Compound, Space group, Theory, Formation energy [eV per atom]
Ba6Bi2PS, P21/c, ML-r²SCAN+rVV10, -1.4